These calculated values have been blurred a little, so none is exact.

The approximate r²SCAN result for the unrelaxed interfacial separation energy per unit area of crystalline Ti3ScC4 on amorphous HfO2 (remark: a learned potential made the glass) is about 4.17 J/m².
Approximate r2SCAN+rVV10 unrelaxed separation energy per unit area for the W(100)/1L arsenene junction (remark: the sheet didn't stay whole): about 5.3 J/m².
Evaluating the unrelaxed interfacial separation energy per unit area for largely disordered Cu3Ba on amorphous Al2O3 with 4.5 O/nm² between them (remark: a learned potential made the glass) with approximate r²SCAN gives about 1.90 J/m².
Result for TiW on amorphous SiO2 (remark: a learned potential made the glass), approximate r²SCAN level, unrelaxed interfacial separation energy per unit area: 2.8 J/m².
The entry for Os$_3$Ru deposited on Al$_2$O$_3$ (remark: a learned potential made the glass) records the approximate r²SCAN unrelaxed interfacial separation energy per unit area as 1.86 J/m².
Within approximate r2SCAN+rVV10, the unrelaxed separation energy per unit area for the TaN(100)/1L BiOI junction comes to 0.53 J/m².
The approximate r²SCAN functional places the unrelaxed interfacial separation energy per unit area for Fe3Mg on amorphous HfSiO4 (remark: a learned potential made the glass) at 1.2 J/m².
If you need the unrelaxed interfacial separation energy per unit area for crystalline MoTi deposited on ZrO$_2$ (remark: a learned potential made the glass), approximate r²SCAN gives about 3.4 J/m².
The approximate r2SCAN+rVV10 value of the unrelaxed separation energy per unit area for the Ir(110)/1L MoSe$_2$ junction is 1.73 J/m².
The approximate r²SCAN value of the unrelaxed interfacial separation energy per unit area for Pt3Nb on amorphous ZrO2 (remark: a learned potential made the glass) is 2.08 J/m².
The approximate r²SCAN number for the unrelaxed interfacial separation energy per unit area of crystalline Mo$_3$WN$_4$ deposited on HfO$_2$, with 2 O/nm² at the interface (remark: a learned potential made the glass) is about 3.41 J/m².
What does approximate r²SCAN give for the unrelaxed interfacial separation energy per unit area of crystalline Nb3TiN4 on amorphous HfO2 (remark: a learned potential made the glass)? 1.92 J/m².
The approximate r²SCAN prediction for the unrelaxed interfacial separation energy per unit area of Mo$_3$Pb deposited on Al$_2$O$_3$ (remark: a learned potential made the glass) is about 0.27 J/m².
Entry for Mo on amorphous HfO2 (remark: a learned potential made the glass): approximate r²SCAN unrelaxed interfacial separation energy per unit area = 2.64 J/m².
